Surrogate-model predictions

ZrO2 (P42/nmc), migration of interstitial B, tetragonal, charge -1 | ML-r2SCAN | diffusion barrier: 1.62 eV
LiTaO3 (R3c), vacancy-mediated S diffusion, rhombohedral, on O's site, paired with a vacancy of O, charge 0 | surrogate r2SCAN | rate-limiting migration barrier: 3.42 eV
CoSi2 (Fm-3m), As on Co moving with a neighbouring V_Co, fluorite-type | ML-estimated r2SCAN | migration barrier: 2.84 eV
TiO2 (I41/amd), chromium migration by the interstitial mechanism, anatase, charge +6 | surrogate r2SCAN | diffusion barrier: 1.85 eV
BeO, S interstitial, q = +2, wurtzite | ML-estimated r2SCAN | hopping barrier for long-range diffusion: 1.87 eV
zinc-blende GaP, substitutional Nb on the Ga sublattice diffusing with a Ga vacancy carrying total charge -1 | ML-HSE06 | rate-limiting migration barrier: 2.23 eV
In2O3 (Ia-3), -1 state of mobile interstitial H, bixbyite | surrogate r2SCAN | migration barrier: 1.41 eV
HfSiO4 (I41/amd), tellurium migration by the vacancy mechanism, zircon-type, on O's site, paired with a vacancy of O, charge +2 | ML-predicted HSE06 | energy barrier for diffusion (excluding formation): 3.51 eV
rhombohedral YOF, La(i)^+3 | ML-r2SCAN | hopping barrier for long-range diffusion: 2.64 eV
CdTe, C interstitial [+2], zinc-blende | ML-HSE06 | kinetic barrier to long-range diffusion: 0.95 eV
4H-SiC, N on Si moving with a neighbouring V_Si carrying total charge -1 | ML-predicted r2SCAN | migration enthalpy: 5.9 eV
Nb (Im-3m), Cd_Nb bound to a nearest-neighbour Nb vacancy, bcc | estimated r2SCAN | activation energy for migration: 1.05 eV
β-Ga2O3, Sn on interstitial sites with charge 0 | ML-predicted r2SCAN | migration enthalpy: 0.58 eV
rock-salt MgO, +3 state of Cl_i | ML-predicted r2SCAN | migration barrier: 2.47 eV
Ta, Sb_Ta–V_Ta complex, bcc | ML-estimated r2SCAN | energy barrier for diffusion (excluding formation): 1.01 eV
La2O3 (P-3m1), sulfur migration by the interstitial mechanism, hexagonal, charge 0 | surrogate r2SCAN | diffusion barrier: 0.93 eV
Ir (Fm-3m), Ga on the Ir site paired with a Ir vacancy, fcc | surrogate r2SCAN | long-range migration barrier: 2.36 eV
zinc-blende ZnSe, interstitial C atom in the -2 charge state | ML-estimated r2SCAN | migration enthalpy: 0.98 eV
wurtzite AlN, interstitial B [+1] | ML-r2SCAN | migration barrier: 1.25 eV
BAs (F-43m), La_B bound to a nearest-neighbour B vacancy, q = -3, zinc-blende | ML-HSE06 | rate-limiting migration barrier: 3.93 eV
fcc Al, Sb(Al) diffusing via V(Al) | ML-estimated r2SCAN | migration energy: 0.91 eV
fcc Rh, substitutional Lu on the Rh sublattice diffusing with a Rh vacancy | ML-predicted r2SCAN | long-range migration barrier: 2.1 eV
HfO2 (P21/c), interstitial manganese diffusion, monoclinic, charge 0 | ML-r2SCAN | rate-limiting migration barrier: 2.61 eV
hcp Co, vacancy-assisted P on Co sites (with V_Co) | ML-estimated r2SCAN | diffusion barrier: 0.86 eV
zinc-blende ZnS, migration of the vanadium interstitial, net charge 0 | estimated r2SCAN | migration barrier: 1.06 eV
germanium, interstitial Sb, q = +1 | estimated r2SCAN | activation energy for migration: 0.96 eV
Sc2O3 (Ia-3), Sc-site Fe with an adjacent Sc vacancy in charge state -3, bixbyite | ML-predicted r2SCAN | migration barrier: 2.28 eV
silicon, Nb_Si + V_Si complex [-2] | estimated r2SCAN | energy barrier for diffusion (excluding formation): 1.78 eV
ZnO, mobile interstitial C, q = -2, wurtzite | ML-predicted r2SCAN | migration barrier: 1.46 eV
C, 0 state of Cr on interstitial sites, diamond-cubic | ML-predicted HSE06 | rate-limiting migration barrier: 2.57 eV
zircon, ZrSiO4, Hf interstitial [+2] | surrogate r2SCAN | migration energy: 0.52 eV
ZnTe (F-43m), migration of interstitial Hf, zinc-blende, charge +4 | estimated HSE06 | energy barrier for diffusion (excluding formation): 1.73 eV